Estimates from a network trained on simulations

Calculations on amorphous lanthanum silicon oxide (La0.54Si0.46O1.73) with ML-r2SCAN with HSE06's shift (remark: a learned potential made the glass; this method failed a lab check) yield an estimated band gap energy by the Tauc method of 6.12 eV.
With ML-r2SCAN, we obtain for GdBO3 in R-3c an average LTC at room temperature excluding isotope scattering, from r2SCAN Boltzmann transport calculations of 4.0 W m⁻¹ K⁻¹.